These calculated values have been blurred a little, so none is exact

Within approximate HSE, Sn migration by the vacancy mechanism in SiC in P63mc (4H, on Si's site, paired with a vacancy of Si, charge 0, unpaired electrons: 2) is found to have an E_m in the (0 0 1) plane of 6.39 eV.